Estimates, from a fitted model

For each compound: ML-estimated highest optical phonon frequency [cm^-1]; ML-estimated Youngs modulus [GPa]; ML-estimated coefficient of thermal expansion [10⁻⁶/K]; ML-estimated volume per atom [Å³]
Ca3.1825Ba0.1675Pr0.66Bi3 is 206, 58, 16, 32.5
Pb2Gd2O5 is 588, 86, 11, 17.10
Ga5Mg4Ca3Sr2N11 is 714, 174, 10, 13.33
Na6AsCl3O16 is 1177, 35.8, 35, 13.48
NSr3 is 283, 18.1, 25, 36.8
CsSeO4 is 965, 19.4, 35, 20.0
Sr2LiS6Cl is 536, 41.4, 22, 23.5
F is 1108, 8.9, 44, 15.15
Ta3Ce3SeO15 is 911, 146, 7.4, 13.80
AgICl2 (P2_1/c, #14) is 259, 14.9, 31, 28.4
SnCs2F6 is 564, 23.5, 30, 19.76
RbGaN4H8 is 3341, 36.0, 22, 10.74
NbTeGa is 266, 96, 13, 20.9
Ca2Cu0.06Fe0.94O6Te is 746, 192, 10, 11.69
WMg2K2Cl10 is 364, 24.2, 25, 25.7
CeICl is 230, 32.4, 23, 32.3
FeZnTi4O10 is 799, 171, 7.6, 11.16
CaNb0.45Cr0.55O3 is 810, 245, 10, 11.39
Fe4C3 is 782, 246, 10, 8.91
F4KSSb is 590, 22.4, 32, 19.02
Tc6TeH5Br3 is 1705, 45.0, 20, 16.17
NiAsS0.3Se0.7 is 335, 146, 12, 16.18
AlLiRb2H6 is 1411, 45.1, 24, 13.84
BeBr1.7Cl0.3 is 653, 17.5, 32, 26.4